A fitted model's guesses for real and hypothetical materials.

1. CdZnS2 (space group P2/m): ML-r2SCAN and r2SCAN+rVV10 static relative permittivity 8.9
2. indium phosphide/Zn0.3125Cd0.6875S0.9375Se0.0625 heterojunction, (001) orientation, at the in-plane lattice constant of InP: ML-HSE06 + SOC (remark: this method failed a lab check) valence-band offset (first layer minus the second layer) 0.74 eV
3. CaSiO3 (space group P-1), Sc on Ca's site: ML-DD-RSH-CAM (remark: further charges may be stable) acceptor level (−/0) above Ev 8.27 eV
4. orthorhombic copper antimony disulfide (001) covered by perovskite potassium tantalate (110): ML-r2SCAN+rVV10 with HSE06 band edges valence-band offset (film minus the substrate) -2.36 eV
5. (6 0 -1)-oriented Br1 I2 Ir1 surface (space group C2/m): ML-r2SCAN+rVV10 specific surface energy 0.27 J/m2
6. Co1 Ga1 S11 Si6 (space group P321): ML-r2SCAN+rVV10 effective mass of electrons 4.8 m_0
7. amorphous Zn66Fe20Zr14 oxynitride with 44% N: ML-r2SCAN+rVV10 (remark: a learned potential made the glass) mass density (ρ) 5.42 g/cm3
8. Al1 N1 O1 Zn1 (space group Pmc2_1), Fe(Zn): ML-HSE06 hybrid DFT (remark: further charges may be stable) donor level (0/+) above Ev 1.75 eV
9. amorphous Te59Hf30Al11 oxide: ML-r2SCAN meta-GGA (remark: a learned potential made the glass) static dielectric constant 16.0
10. Hf-ended strontium hafnate (010) (orthorhombic perovskite type)/lead(111) interface: ML-r2SCAN+rVV10 with HSE06 band edges electron Schottky barrier 2.46 eV
11. wurtzite-kesterite Ag2ZnSiS4(010) covered by orthorhombic perovskite barium titanate (100): ML-r2SCAN+rVV10 (remark: this method failed a lab check) interface separation energy 0.68 J/m2
12. cubic beryllium sulfide (100) covered by cubic aluminum arsenide (100), lattice match 3: ML-r2SCAN+rVV10 with HSE06 band edges valence-band offset (film minus the substrate) 1.52 eV
13. aluminum holmium telluride AlHo5Te5 (space group C2/m): ML-r2SCAN+rVV10 formation energy per atom -1.44 eV/atom
14. La-Pt-Zn compound La3Pt4Zn7 (space group C2/m): ML-r2SCAN meta-GGA plasma frequency 3.49 eV
15. amorphous Ge oxynitride with 36% N: ML-r2SCAN meta-GGA (remark: a learned potential made the glass) ΔEf -1.47 eV/atom
16. francium lanthanum bismuth oxide Fr3LaBi2O6 (space group P-3m1), carriers: electrons: ML-HSE06 with spin-orbit coupling where it matters, over all directions effective mass of electrons 1.11 m_0
17. Lu2 O10 Sr2 W1 Zn2 (space group P2_1): ML-HSE06 hybrid DFT high-frequency dielectric constant ε∞ 3.93
18. LaLuO3/SrSnO3 on LaAl0.5Y0.5O3(001): an ML model of a dielectric-dependent hybrid + SOC (remark: this method failed a lab check) valence-band offset (first layer minus the second layer) 1.16 eV
19. α-Ta(110) covered by trigonal BaMg2Sb2(0001): ML-r2SCAN+rVV10 (remark: this method failed a lab check) interface separation energy 2.01 J/m2
20. trigonal SrMg2Bi2(0001) covered by tetragonal Hg2GeSe4(001): ML-r2SCAN+rVV10 with HSE06 band edges valence-band offset (film minus the substrate) -1.67 eV
21. yttrium tantalum oxide YTaO4 (space group I-43d), Y(Ta), in the growth limit that most favours this defect: ML-r2SCAN with HSE06 band edges (remark: further charges may be stable) formation energy (EF = Eg/2) 0.38 eV
22. amorphous Te77Se19Sb4: ML-r2SCAN with HSE06's shift (remark: a learned potential made the glass; this method failed a lab check) predicted optical band gap (Tauc) 0.54 eV
23. B1 La2 N3 Zn2 (space group Immm): ML-r2SCAN meta-GGA bulk resistivity at room temperature 40.4 μΩ-cm
24. cobalt mercury oxide Co2HgO4 (space group I4_1/a): ML-r2SCAN+U predicted energy gap 1.08 eV